Estimates only: a machine-learned model predicted what each named method would give, and no value below is a calculation or measurement. Some random noise has been added.

[ML-r2SCAN] The segregation energy (minimum dopant energy over interface sites minus its energy within the semiconductor) for Be substituting for Si placed at the Hf (hcp)-on-Si(001) interface (remark: an idealized interface) is -2.8 eV.
The relaxed separation work (lower of the values for leaving the impurity on the film or on the substrate) for LaInO₃(001) coated with Pt(111), with N at a coverage of 1/2 ML at the boundary (remark: this method failed a lab check: a work of adhesion's change between two substrates), according to ML-r2SCAN+rVV10, is 0.7 J/m².
In the ML-HSE06 description of the complex formed when an interstitial Nb atom joins the C4V complex in Ge (germanium), the interstitial detachment energy (cost of moving the added interstitial far from the cluster, all species neutral) is 5.3 eV.
System: the N_i defect held at a vacant site bordered by three Be in substitutional positions in diamond-cubic Ge (Fd-3m, #227); functional: ML-HSE06; trap binding energy (last interstitial only, all species neutral, positive if trapped): about 4.7 eV.
The value we adopt for the ML-r2SCAN+rVV10 relaxed adhesion energy (work per area to split the interface, minimized over which surface keeps the impurity) of the La(111)/Ti₂N(101) interface after the addition of F at a coverage of 2/3 ML (remark: this method has passed no lab check, and failed one on pairs that react) is about 1.9 J/m².
System: the complex formed by vanadium in an interstitial position and a tungsten substitutional in cubic diamond (C); functional: ML-HSE06; E_bind for neutral defects (energy released on pairing): 4.77 eV.
Based on ML-HSE06, the stepwise interstitial binding energy for the B_i defect bound to the NV complex in germanium (remark: all defects neutral) is estimated at 4.1 eV.
ML-HSE06 predicts the binding energy E_b (neutral defects, energy cost of separating the pair) for interstitial Zn complexed with a Cd dopant on a Ge site in zinc-blende Si0.5Ge0.5 (alloy with ordered site occupancy) to be about 2.0 eV.
The ML-HSE06 data give the neutral-interstitial binding energy for interstitial Ta held at a single AsV defect in Si-I as 3.0 eV.
Turning to Ru at an interstitial site at the interface of Ni₃Ge (Cu3Au type) on Ge(111) (remark: an idealized interface), the ML-r2SCAN best-site segregation energy (interface minus semiconductor interior) amounts to -2.4 eV.
